As in hcp Co at 550 K was studied in ML-r2SCAN meta-GGA, where its Gibbs free energy of grain boundary segregation equals -0.5 eV.